Learned estimates of DFT results for known or invented materials:

Calculations on Mg2C (space group Fm-3m) with ML-DFT-r2SCAN yield an effective mass (holes) of 0.84 mₑ.
With ML-DFT-r2SCAN, we obtain for K6NaLiPu4O12 (space group C2/m) an effective mass (holes) of 16.3 mₑ.
With ML-r2SCAN+rVV10, we obtain for strontium bromide (space group P6̄2m) an effective mass (holes) of 1.80 mₑ.
With ML-r2SCAN+U, we obtain for PbV₂Hf₃O₁₃ (space group Imma) an effective mass (holes) of 2.92 mₑ.
With ML-DFT-r2SCAN, we obtain for Nb₂Ag₂SrO₇ (space group Imm2) an effective mass (holes) of 2.63 mₑ.
Calculations on GeUSe₄ (space group I4₁/amd) with ML-r2SCAN+U yield an effective mass (holes) of 2.76 mₑ.
With ML-DFT-r2SCAN, we obtain for VBi₁₅Ba₈O₄₈ (space group P312) an effective mass (holes) of 10.1 mₑ.
Calculations on AlOsReSi₂ (space group I4mm) with ML-DFT-r2SCAN yield an effective mass (holes) of 0.39 mₑ.
With ML-DFT-r2SCAN, we obtain for Pd₃Ca₄Sr₂C₃O₁₈ (space group I4/mmm) an effective mass (holes) of 3.4 mₑ.
With ML-DFT-r2SCAN, we obtain for SrTiSi2O7 (space group C2) an effective mass (holes) of 3.13 mₑ.
Calculations on BaSrOTe (space group Cmcm) with ML-r2SCAN+rVV10 yield an effective mass (holes) of 0.70 mₑ.
Calculations on V₄CaO₈ (space group C2/m) with ML-r2SCAN+U yield an effective mass (holes) of 2.52 mₑ.
Calculations on NiCd₂O₃ (space group P3̄m1) with ML-r2SCAN+U yield an effective mass (holes) of 1.68 mₑ.
With ML-r2SCAN+U+rVV10, we obtain for Tl2Mn3I8 (space group C2/m) an effective mass (holes) of 1.54 mₑ.
With ML-r2SCAN+rVV10, we obtain for (H3S)2H2P2S6 (space group Pccn) an effective mass (holes) of 2.65 mₑ.
With ML-r2SCAN+rVV10, we obtain for Tl2Pb3UTe6 (space group C2/m) an effective mass (holes) of 0.84 mₑ.
With ML-DFT-r2SCAN, we obtain for CaGa2S4 (space group Cccm) an effective mass (holes) of 0.87 mₑ.
With ML-HSE06 with spin-orbit coupling where it matters, averaged at 300 K, over all directions, we obtain for Li₃SbTe₃ (space group R3̄) an avg. m_h* at the HSE06 level of 0.90 mₑ.
With ML-r2SCAN+U, we obtain for FeCdRbCsCl₆ (space group P6̄2m) an effective mass (holes) of 19.0 mₑ.
With ML-DFT-r2SCAN, we obtain for MnSmCsSe₃ (space group Cmcm) an effective mass (holes) of 3.6 mₑ.
Calculations on Re₂TlCsO₈ (space group P3̄m1) with ML-r2SCAN+rVV10 yield an effective mass (holes) of 3.8 mₑ.
With ML-r2SCAN+rVV10, we obtain for SnGe₂I₆ (space group P1̄) an effective mass (holes) of 1.03 mₑ.
Calculations on SbV2O7 (space group Pna21) with ML-DFT-r2SCAN yield an effective mass (holes) of 10.1 mₑ.
With ML-r2SCAN+U, we obtain for ordered CuGe₀.₅Si₀.₅O₃ (space group Pmmn) an effective mass (holes) of 6.1 mₑ.
With ML-DFT-r2SCAN, we obtain for ordered K₀.₅Rb₁.₅CrH₅ (space group P2₁) an effective mass (holes) of 48 mₑ.
With ML-DFT-r2SCAN, we obtain for Li₂Tl₂GeO₄ (space group P1̄) an effective mass (holes) of 1.62 mₑ.
Calculations on CrGaCsF₆ (space group Imma) with ML-r2SCAN+U yield an effective mass (holes) of 8.9 mₑ.
With ML-DFT-r2SCAN, we obtain for K2SnI2F4 (space group I4/mmm) an effective mass (holes) of 1.68 mₑ.
With ML-r2SCAN+rVV10, we obtain for Ra2NaLaTiAg4Te8 (space group P-1) an effective mass (holes) of 0.60 mₑ.
With ML-r2SCAN+rVV10, without spin-orbit coupling, averaged at 300 K, over all directions, we obtain for NbAgNa₂S₄ (space group Fddd) an average effective mass of holes of 1.64 mₑ.
Calculations on BaNa₆O₆ (space group R3̄) with ML-DFT-r2SCAN yield an effective mass (holes) of 9.5 mₑ.
Calculations on N₂MnO₄ (space group R3̄c) with ML-DFT-r2SCAN yield an effective mass (holes) of 3.4 mₑ.